Approximate values from a learned model for materials that may not exist (not simulated directly):

Crystal, Symmetry, Method, Unscreened plasma energy of free electrons [eV]
HfPdBi, "Pmma, orthorhombic", ML-r2SCAN+rVV10, 4.23
YPdCu, "Cmcm, orthorhombic", ML-r²SCAN, 4.39
BaLaSc4Al3In, Immm, ML-r²SCAN, 2.12
LaAu3Al7, "R-3c, rhombohedral", ML-r²SCAN, 3.49
NbAl4Ir5, P4/mmm, ML-r²SCAN, 5.41
VRuRhAl, "F-43m, cubic", ML-r²SCAN, 2.42
Bi2Pd4InGe3, "P-4m2, tetragonal", ML-r²SCAN, 5.04
MgRh2, "P6_3/mmc, hexagonal", ML-r²SCAN, 4.79
LaSrGaN, "P4/nmm, tetragonal", ML-r²SCAN, 3.42
La6ScCuAg9Pt5, "P4/mmm, tetragonal", ML-r²SCAN, 3.59
La6Ni2Al, "Immm, orthorhombic", ML-r²SCAN, 1.98
SrTiAl14Fe4, "C2/m, monoclinic", ML-r²SCAN, 2.37
BaLaPdZr2, "C2/m, monoclinic", ML-r²SCAN, 2.29
ErBeB, "P4/nmm, tetragonal", ML-r2SCAN+rVV10, 4.31
Pd4Au3Sn, "I4/mmm, tetragonal", ML-r²SCAN, 5.53
Ta8Bi5, "R-3m, rhombohedral", ML-r²SCAN, 2.49
Ba4PdO, "Cmcm, orthorhombic", ML-r²SCAN, 1.82
Ba2Al10InCu12SiPd6, C2/m, ML-r²SCAN, 4.33
La2MnCuSb2S2, "P-4m2, tetragonal", ML-r²SCAN, 2.21
Sc5In3Ni2SnAu, "Cmc2_1, orthorhombic", ML-r²SCAN, 2.43
ordered PtGa0.5Al1.5, "Pmc2_1, orthorhombic", ML-r²SCAN, 5.38
Y2AlSn, "Amm2, orthorhombic", ML-r²SCAN, 3.17
La2Ir8Ge, Amm2, ML-r²SCAN, 2.94
Nb5Au6Al, Immm, ML-r²SCAN, 4.76
Sr2Pd2Cu, "Immm, orthorhombic", ML-r²SCAN, 4.15
Ba2Pd4GeSb3, P-4m2, ML-r²SCAN, 4.23
Ba2Mn8Sb, Amm2, ML-r²SCAN, 1.57
Y2Ge2Ti3, "C2/m, monoclinic", ML-r²SCAN, 1.98
CaLa2Ag3, "P4/mmm, tetragonal", ML-r²SCAN, 4.25
Ta14NbMn, "Cmmm, orthorhombic", ML-r²SCAN, 5.66
In9As2Bi, "P4/mmm, tetragonal", ML-r²SCAN, 6.55
Ru2NiSi, "Fm-3m, cubic", ML-r²SCAN, 5.08